Hf3NiSb7 (space group Pnma), (210) surface by ML-r²SCAN -> vacuum work function 4.43 eV
(013)-oriented Al2Ba3Ge2 surface (space group #71) by ML-r²SCAN -> vacuum work function 2.12 eV